BeHg4In2Te8 (I-4m2) by ML-HSE06 -> predicted SOC-corrected minimum direct gap 0.61 eV
K6N4W (P42/nmc) by ML-r²SCAN -> predicted SOC-corrected minimum direct gap 1.53 eV
AcAlLi2O4 (P21) by ML-HSE06 -> predicted SOC-corrected minimum direct gap 5.87 eV
yttrium niobate (Cmc21) by ML-r²SCAN -> predicted SOC-corrected minimum direct gap 3.73 eV
As6BeCaNb2O22 (R3) by ML-HSE06 -> predicted SOC-corrected minimum direct gap 4.72 eV
Al2Hg2S2Te4Zn (P21) by ML-r2SCAN+rVV10 -> predicted SOC-corrected minimum direct gap 1.18 eV
AlB3Cu6Ga2Se12 (P1) by ML-GW (G0W0@r2SCAN) -> predicted SOC-corrected minimum direct gap 1.84 eV
TlZn3F7 (C2/m) by ML-r²SCAN -> predicted SOC-corrected minimum direct gap 4.44 eV
ClCs2I5Zr (I4mm) by ML-HSE06 -> predicted SOC-corrected minimum direct gap 2.36 eV
RbNaSnBr6 (P312) by ML-r2SCAN+rVV10 -> predicted SOC-corrected minimum direct gap 2.39 eV
CeCs2O3 (P321) by ML-r2SCAN+rVV10 -> predicted SOC-corrected minimum direct gap 2.41 eV
Ag2CaF4 (Cmmm) by ML-r²SCAN -> predicted SOC-corrected minimum direct gap 1.69 eV
K2PbThSe4 (P2/m) by ML-HSE06 -> predicted SOC-corrected minimum direct gap 2.32 eV
Bi2F8Pb (C2/m) by ML-HSE06 -> predicted SOC-corrected minimum direct gap 5.08 eV
Ba2CsO6Re (Pm) by ML-r²SCAN -> predicted SOC-corrected minimum direct gap 2.48 eV
F7NaSb2 (Pnma) by ML-r2SCAN+rVV10 -> predicted SOC-corrected minimum direct gap 5.02 eV
B6Gd4O15 (C2/c) by ML-HSE06 -> predicted SOC-corrected minimum direct gap 6.58 eV
AsLi2PS4 (Imma) by ML-HSE06 -> predicted SOC-corrected minimum direct gap 1.89 eV
Ca3Mo4O24Sr9 (P-43m) by ML-GW (G0W0@r2SCAN) -> predicted SOC-corrected minimum direct gap 4.13 eV
In2S6SiTl2 (I4/mcm) by ML-r2SCAN+rVV10 -> predicted SOC-corrected minimum direct gap 1.77 eV
Ba2Ca2OSb2 (Imm2) by ML-GW (G0W0@r2SCAN) -> predicted SOC-corrected minimum direct gap 1.35 eV
C12H16INO2Bi (Pnma) by ML-r2SCAN+rVV10 -> predicted SOC-corrected minimum direct gap 2.52 eV
AuScSe2 (R-3m) by ML-r2SCAN+rVV10 -> predicted SOC-corrected minimum direct gap 1.66 eV
OSb2Sr2Zn2 (I4/mmm) by ML-GW (G0W0@r2SCAN) -> predicted SOC-corrected minimum direct gap 0.82 eV
S7Sn2Ti2Zn (Cmce) by ML-HSE06 -> predicted SOC-corrected minimum direct gap 0.91 eV
C15H11AtO4 (P-1) by ML-HSE06 -> predicted SOC-corrected minimum direct gap 3.35 eV
F24Li4Na3Pt4Rb (R-3) by ML-r²SCAN -> predicted SOC-corrected minimum direct gap 2.84 eV
Bi2CsLiMo4O16 (C2/c) by ML-r²SCAN -> predicted SOC-corrected minimum direct gap 3.11 eV
Ga2NiO4 (Ama2) by ML-HSE06 -> predicted SOC-corrected minimum direct gap 3.12 eV
TiLi2MoO6 (P21) by ML-HSE06 -> predicted SOC-corrected minimum direct gap 4.21 eV
Sr6Sn2AsF (Fm-3m) by ML-HSE06 -> predicted SOC-corrected minimum direct gap 0.18 eV
AgBrSrTe (R-3m) by ML-HSE06 -> predicted SOC-corrected minimum direct gap 2.28 eV